Machine-learning estimates for real and hypothetical materials (not first-principles results)

tetragonal CdBeCl$_4$ [P$\bar{4}$2c]; ML-HSE; predicted band gap 5.4 eV
tetragonal Ca$_2$Ag$_3$ZnGa$_4$ [P$\bar{4}$m2]; ML-r²SCAN; plasma frequency 6.0 eV
cubic KYRuH$_6$ [F$\bar{4}$3m], T/K = 300; ML-r²SCAN; isotopically pure lattice thermal conductivity 10 W/(m K)
rhombohedral InBi$_2$PdO$_6$ [R3]; ML-r²SCAN; static dielectric constant 40
orthorhombic In$_3$WSe$_6$ [C222$_1$]; ML-r2SCAN+rVV10; plasma frequency 0.6 eV
rhombohedral KPrO$_2$ (0001) with an α-GaGeTe (0001) overlayer; ML-r2SCAN+rVV10 with HSE06 band edges (remark: 4f levels left out); valence offset (film less substrate) 0.1 eV
amorphous Te24As13Se63; ML-r2SCAN with HSE06's shift (remark: a learned potential made the glass; this method failed a lab check); predicted Tauc gap 1.1 eV
rhombohedral MgGeP$_2$ [R$\bar{3}$c], Mg$_\text{i}$ diffusion, ion charge: 2, path: the easiest; ML-HSE06 on a learned potential's paths; migration barrier 0.5 eV
monoclinic CsCu$_2$Sc$_3$Se$_6$ [C2/m]; ML-r2SCAN and r2SCAN+rVV10; electronic permittivity 8
Mg6TiO8 [Fm-3m]; ML-HSE; electronic permittivity 3.2
tetragonal Tl$_3$ZnBr$_5$ [I4/mcm], (101) face; ML-r2SCAN+rVV10; ionization energy 6.4 eV
junction between Al$_{0.5625}$Ga$_{0.4375}$As$_{0.4375}$P$_{0.5625}$ and In$_{0.125}$Al$_{0.3125}$Ga$_{0.5625}$As$_{0.75}$P$_{0.25}$, strained to GaAs (001); ML-HSE06 + spin-orbit coupling (remark: this method failed a lab check); electron barrier from the first layer into the second 0.2 eV